Estimates, from a fitted model

compound | ML-estimated Debye temperature [K]
LaGeIr = 210
Ga6Fe3Ir20 = 290
tetragonal CsCr2S2 (I4/mmm, No. 139) = 230
HfCoTe3 = 190
tetragonal Mo5P0.6B2.4 (I4/mcm, No. 140) = 510
B3Co3Ru3Zr = 490
CeZnCu4 = 280
Tb3Zn11 = 300
PtSe = 190
monoclinic Mn2HfP12 (C2/c, No. 15) = 590
CaAs2 = 290
Fe(SbTe2)2 = 160
CO4 = 240
Ge4Sn3Te19B6 = 180
BeAs = 480
LaSbIr = 230
Tm2Ru3Ge5 = 310
Sc5Rh2In3.98Sn0.02 = 290
NdPdGe3 (I4mm) = 270
NaV5H18N2O19 = 380
Li2Pt3P = 230
ZrRuGe = 400
In0.08Al0.92SiP3 = 500
Rb2Ga2Bi3 = 130
Ba2CuTe0.45W0.55O6 = 350
Sr2Ge3Pd = 270
SO = 210
LuCu4Pt = 270
YGePd = 300
Lu2Ga4Pd3 = 260
Ge0.4Sb0.6Pd3 = 250
PrRu2B2 = 340